A fitted model's guesses for known or invented materials (not first-principles results).

| Formula | Space group | System | Functional | Remark | Result |
|---|---|---|---|---|---|
| Si0.71875Ge0.28125/MgSe on Ge(110) | - | - | ML-HSE06 + spin-orbit coupling | this method failed a lab check | conduction-band offset (MgSe minus Si0.71875Ge0.28125) 0.49 eV |
| β-Al0.5In0.5GaO3/β-Al1.25Ga0.75O3 on β-Ga2O3(−201) | - | - | an ML model of a dielectric-dependent hybrid + spin-orbit coupling | this method failed a lab check | valence-band offset (β-Al0.5In0.5GaO3 minus β-Al1.25Ga0.75O3) 0.68 eV |
| Ni2ScGe | P4/mmm | - | ML-DFT-r2SCAN | - | enthalpy of formation -0.49 eV per atom |
| orthorhombic scandium orthoarsenate | Cmcm, #63 | O_i | ML-DFT-HSE06 | further charges may be stable | (+1/0) CTL above the VBM 1.81 eV |
| GaP0.9375Sb0.0625/In0.375Al0.625P on GaAs0.8125P0.1875(001) | - | - | ML-HSE06 + spin-orbit coupling | this method failed a lab check | valence-band offset (GaP0.9375Sb0.0625 minus In0.375Al0.625P) 0.62 eV |
| palladium | - | dilute solid solution of ruthenium | ML-DFT-r2SCAN | - | heat of solution with respect to the pure elemental solute 0.49 eV |
| YIr on CdSe(000-1) | - | - | ML-DFT-r2SCAN | - | interfacial energy γ -0.81 J/m^2 |
| Ag2O | P63/mmc | (10-14) surface | ML-r2SCAN+rVV10 | - | γ_surf 0.86 J/m^2 |
| tetragonal Al1 Ir2 Nb1(102) surface | P4/mmm, #123 | - | an ML model of the study of adsorption in HSE06 (starting from r2SCAN's structures) | - | H adsorption energy (HSE06) -0.95 eV |
| Rb2NaAlF6 | Fm-3m | - | ML-DFT-r2SCAN | - | hole effective mass 9.9 m₀ |
| tetragonal Ag1 Au1 Rb1 S4 Sn1(100) surface | I-4, #82 | - | ML-r2SCAN+rVV10 | - | γ_surf 0.35 J/m^2 |
| Nd3ScO6 | Ia-3 | - | ML-DFT-r2SCAN | - | α_V/3 at 300 K 8.0 ppm/K |
| HfOs/Ga2AsSb(001) interface | - | - | ML-r2SCAN with HSE06 band edges | this method failed a lab check | n-type Schottky barrier 0.04 eV |
| C20H30N2O6P2 | P-1 | - | ML-r2SCAN+rVV10 | - | estimated E_g 3.49 eV |
| orthorhombic Ag5 Ca7 Fe1 Zn3 | Imm2, #44 | - | ML-DFT-r2SCAN | - | G 16.8 GPa |
| MgFeMo4AsO16 | C2/m | - | ML-DFT-HSE06 | - | high-frequency relative permittivity 3.64 |